BeSnAs2 in I-42d, Sn on As's site, in the growth that favours it most
functional: ML-r2SCAN with HSE06 band edges
remark: further charges may be stable
formation energy (E$_F$ = E$_g$/2): 1.21 eV

rhombohedral Sc$_4$TiTa$_3$N$_8$ in R-3m
functional: ML-DFT-r2SCAN
resistivity ρ at 300 K: 28.6 μΩ·cm

CuSc gate electrode on a-SiO$_2$
functional: ML-DFT-r2SCAN
remark: a learned potential made the glass; this method failed a lab check
gate electrode EWF: 3.36 eV

rhombohedral SrV$_2$N$_2$(0001) surface in R-3m
functional: ML-DFT-r2SCAN
workfunction: 3.11 eV